Estimates for ideal, clean interfaces

estimated r2SCAN+rVV10 run on ferroelectric orthorhombic hafnium oxide (100) deposited on magnesium iodide (0001) finished: separation work = 0.3 J/m^2
estimated r2SCAN+rVV10 run on Co2MnSi(111) deposited on aluminum arsenate (0001) (remark: this method failed a lab check: work of separation) finished: separation work = 2 J/m^2
estimated r2SCAN+rVV10 run on titanium dioxide (110) [P42/mnm] deposited on sodium peroxide (10-10) finished: separation work = 1.2 J/m^2
estimated r2SCAN+rVV10 run on P63/mmc RhTe(10-10) on I41/amd Mo2N(001) finished: separation work = 1.8 J/m^2
estimated r2SCAN+rVV10 run on ScPt(111) deposited on RbTmO2(10-11) (remark: this method failed a lab check: work of separation) finished: separation work = 1.4 J/m^2
estimated r2SCAN+rVV10 run on scandium arsenide (100) deposited on copper(111) finished: separation work = 1.9 J/m^2
estimated r2SCAN+rVV10 run on niobium diboride (10-11) deposited on Y3Ge4(001) finished: separation work = 2.1 J/m^2
estimated r2SCAN+rVV10 run on divanadium carbide (110) deposited on NdCd(100) finished: separation work = 3.5 J/m^2